Estimates for ideal, clean interfaces

Formula & Functional & Remark & Work of separation W$_{sep}$ [J m⁻²] \\
\hline
Co(100) (Fm-3m) with a PdCu$_3$(111) (Pm-3m) overlayer & ML-predicted r2SCAN+rVV10 & - & 3.48 \\
RbTbSe$_2$(10-14) (R-3m) with an Er(0001) (P6$_3$/mmc) overlayer & ML-predicted r2SCAN+rVV10 & this method failed a lab check: work of separation & 1.3 \\
R-3m B13C2(0001) on R-3 MgPSe3(0001) & ML-predicted r2SCAN+rVV10 & this method failed a lab check: work of separation & 1.69 \\
Gd$_3$BiO$_3$(100) (C2/m) with an Ag(110) (Fm-3m) overlayer & ML-predicted r2SCAN+rVV10 & this method failed a lab check: work of separation & 1.16 \\
BaO$_2$(001) (I4/mmm) with a LuRh$_2$(100) (Fd-3m) overlayer & ML-predicted r2SCAN+rVV10 & this method failed a lab check: work of separation & 3.14 \\
LuRh$_2$(110) (Fd-3m) with a Cu$_2$SnTe$_3$(010) (Imm2) overlayer & ML-predicted r2SCAN+rVV10 & - & 1.96 \\
CsAu(110) (Pm-3m) with an YbHg(110) (Pm-3m) overlayer & ML-predicted r2SCAN+rVV10 & this method failed a lab check: work of separation & 1.08 \\
P-62m TaN(10-10) on P2/c ScTaO4(010) & ML-predicted r2SCAN+rVV10 & this method failed a lab check: work of separation & 2.75 \\
LaMg$_2$(111) (Fd-3m) with a Zr(10-11) (P6$_3$/mmc) overlayer & ML-predicted r2SCAN+rVV10 & - & 2.35 \\
PtGe(001) (Pnma) with a CoGe(110) (C2/m) overlayer & ML-predicted r2SCAN+rVV10 & - & 2.95 \\
Fm-3m Cu(111) on I4/mcm TiSb2(112) & ML-predicted r2SCAN+rVV10 & - & 2.15 \\
Fd-3m Ca2Nb2O7(110) on F-43m CuCl(110) & ML-predicted r2SCAN+rVV10 & - & 0.48 \\
Fd-3m Ge(111) on F-43m GaAs(111)B & ML-predicted r2SCAN+rVV10 & - & 1.6 \\
NiSb(10-11) (P6$_3$/mmc) with an YZn(100) (Pm-3m) overlayer & ML-predicted r2SCAN+rVV10 & - & 3.17 \\
Ccce AuSn4(010) on Pm-3m BaSnO3(100) & ML-predicted r2SCAN+rVV10 & this method failed a lab check: work of separation & 0.93 \\
CdTe(110) (F-43m) with a ThN(100) (Fm-3m) overlayer & ML-predicted r2SCAN+rVV10 & this method failed a lab check: work of separation & 1.07 \\
Cmcm YGe3(021) on Im-3m Cr(110) & ML-predicted r2SCAN+rVV10 & - & 2.75 \\
LaSF(001) (P4/nmm) with a BaWO$_4$(001) (I4$_1$/a) overlayer & ML-predicted r2SCAN+rVV10 & - & 1.1 \\
CaHCl(001) (P4/nmm) with a SnO(001) (P4/nmm) overlayer & ML-predicted r2SCAN+rVV10 & - & 0.35 \\
Nb$_2$O$_5$(100) (C2/c) with a ZnF$_2$(101) (P4$_2$/mnm) overlayer & ML-predicted r2SCAN+rVV10 & - & 1.93 \\
Ag(001) on S-ended Ti2SC(0001) (211 MAX structure) & ML-predicted r2SCAN+rVV10 & this method has passed no lab check, and failed one on pairs that react & 1.63 \\
NaCl(100) (Fm-3m) with a Zr$_3$Si(100) (P4$_2$/n) overlayer & ML-predicted r2SCAN+rVV10 & this method failed a lab check: work of separation & 0.83 \\
Im-3m Nb(110) on P63/mmc BaAgP(10-10) & ML-predicted r2SCAN+rVV10 & this method failed a lab check: work of separation & 2 \\
Pb(001) on CaMoO4(001) (scheelite structure) & ML-predicted r2SCAN+rVV10 & this method failed a lab check: a work of adhesion's change between two substrates & 0.35 \\